Surrogate-model predictions

{"formula": "3C-SiC", "case": "nearest-neighbour configuration of Sn at a site normally held by Si and substitutional B on the C site", "xc": "estimated HSE06", "binding energy for E_F pinned at mid-gap [eV]": 0.09}